* BSH [P3m1], (11-20)-oriented surface: ML-r²SCAN+rVV10 surface energy 0.82 J/m²
* Sc2Ni3RhSi4 [P-4m2], (211) surface: ML-r2SCAN surface energy 1.81 J/m²